# Machine-learning estimates for real and hypothetical materials

Crystal, Space group, Case, Theory, Median lifetime (heat carriers) [ps]
Li4TiO4, P-1, at 300 K, ML-r²SCAN, 6.0
monoclinic LiLaSiO₄ (lithium lanthanum orthosilicate), "P2₁/c, #14", 300 K, ML-r²SCAN, 7.9
CuSiF6, R-3, at 300 K, ML-r2SCAN+U, 5.5
orthorhombic LaV₂O₅, "Pbam, #55", 300 K, ML-r2SCAN+U, 11.2